Approximate values from a learned model for known or invented materials

When HfNb3Mo2 (space group P4/mmm) is calculated with ML-r2SCAN meta-GGA, the imaginary part of the dielectric constant at a wavelength of 633 nm is 26.0.